Machine-learning estimates for materials that may not exist (not simulated directly)

At the ML-r2SCAN meta-GGA level, BaCu6Si in Fm-3m, cubic shows a permittivity at 633 nm (ε1) of -8.1.